Task: estimate the ML-r2SCAN+rVV10 with HSE06 band edges result for monoclinic MoO2(10-1) on a cubic Li2Te(111) substrate (remark: this method failed a lab check).
Answer: electron barrier 2.88 eV

Q: What does ML-DFT (r2SCAN) give for ordered Mg0.8Cd0.2S(120) (I-4)?
A: The ionization potential is 6.62 eV.

Q: What does ML-BEEF-vdW, on RPBE's structures give for ordered TiVGe0.5Si0.5(112) (P4mm)?
A: The adsorption energy of H by BEEF-vdW is -1.11 eV.

Q: What does ML-DFT (r2SCAN) give for Nb3Fe8Zn(11-23) (R3m)?
A: The surface energy is 2.55 J/m2.

Q: What does ML-r2SCAN and HSE06 give for Y5O4F7 (R3)?
A: The static dielectric constant is 12.8.

Q: What does ML-hybrid DFT (HSE06) give for Zr4Ru2C (Fd-3m)?
A: The predicted band gap is 0.00 eV.

Q: What does ML-r2SCAN+rVV10 give for Hf2Ni2AlAs (I-42d) (at 300 K)?
A: The isotopically pure lattice thermal conductivity is 13.4 W/(m K).

Task: estimate the ML-hybrid DFT (HSE06) result for Ni5InO4(LaO3)2 (Pmc21).
Answer: predicted band gap 0.26 eV

Q: What does ML-DFT (r2SCAN) give for Pd3B on diamond(111)?
A: The interface energy is 3.74 J/m².

Q: What does ML-DFT (r2SCAN) give for MgCoGa4 (Pmma)?
A: The predicted band gap is 0.00 eV.

Task: estimate the ML-r2SCAN+rVV10 result for cubic Rb2TeCl6(111) deposited on orthorhombic Zn2SnO4(101) [spinel (111)], lattice match 2 (remark: this method failed a lab check).
Answer: work of separation 0.68 J/m²

Task: estimate the ML-r2SCAN with HSE06's shift result for amorphous Hf89Mg8Nb3 oxide (remark: a learned potential made the glass; this method failed a lab check).
Answer: predicted Tauc gap 4.90 eV

Task: estimate the ML-hybrid DFT (HSE06) result for ZnGa4O7(20-1) (C2/c) (from the bulk band edges).
Answer: ionization potential 8.81 eV

Task: estimate the ML-DD-RSH-CAM result for In on Se's site in BaIn2Se4 (Cccm) (remark: further charges may be stable).
Answer: transition level above valence band (+1/0) 2.29 eV

Task: estimate the ML-r2SCAN+U result for NiFePaO6 (P-31c).
Answer: electron effective mass 3.1 m_e

Task: estimate the ML-r2SCAN+rVV10 with HSE06 band edges result for a vacant P site in Be7ZnGe8As4P12 (Pnnm) (remark: further charges may be stable).
Answer: transition level above valence band (0/-1) 0.66 eV